Nb3W5InS [P4mm] | ML-r²SCAN+rVV10, quasi-harmonic to first order | αV/3 at room temperature (r2SCAN) 6.8 ppm/°C
F-43m InP(110) on Fm-3m ThO2(110) | ML-r²SCAN+rVV10 (remark: this method failed a lab check) | separation work 1.06 J m⁻²